Estimates, from a fitted model

Columns: ML-estimated incompressibility [GPa]; ML-estimated polycrystalline Young's modulus [gigapascals]; ML-estimated average volume per atom [Å^3]
Al0.6Ga0.4PO4 33.6, 67, 13.07
Cu0.1Li0.9 17.4, 15.5, 18.52
Al2.01SiO4.43F1.7H0.3 158, 260, 9.37
La1.7Yb0.3C3 94, 113, 16.61
Bi4Nb2O11 72, 111, 14.18
monoclinic AsPd6 (P2_1/c) 168, 109, 14.90
ReCu2 205, 232, 12.82
Dy2Se3 (P-4m2) 75, 86, 24.6
Fe6Ir2Ni9Si 193, 211, 11.76
LiTcO4 (I41/a) 31.4, 43.3, 12.84
C6Ni23 210, 191, 9.84
hexagonal Fe1.71Co0.09Au (P6_3/mmc) 144, 129, 14.02
AgS3 22.8, 28.3, 21.6
TlV(SiO3)2 93, 131, 12.86
YOs4Se12 74, 90, 21.0
AuBa2Si7 70, 106, 21.8
BaHMgSb 34.2, 60, 25.7
Cr2GeO4 133, 170, 11.15
KRbLaMgF7 47.2, 64, 15.75
Cd0.94Ir0.06 61, 63, 21.1
AsO13Pr6Yb 130, 144, 15.21
Cl2CsK 17.1, 21.8, 34.9
Ag9Ga 99, 77, 16.90
As2CuLa 86, 100, 20.7
Ga2H8Mg 11.8, 19.2, 13.66
Eu0.96Sr0.04Pd3B0.48 130, 113, 16.45
C2Ni 224, 256, 8.27
Yb0.2Tb0.8 27.4, 38.7, 35.1
Fe0.73Ga0.27 143, 152, 12.46
GeO4Si 45.4, 83, 12.83
AlBiS3 37.8, 49.2, 23.4
Ba3Co2O6 104, 108, 15.59